Machine-learning estimates, not calculations

Compound	Space group	System	Theory	Binding energy (positive if they attract) (between neutral defects) [eV]
monoclinic HfO2	P21/c	Be on Hf's site next to interstitial Co	estimated HSE06	6.54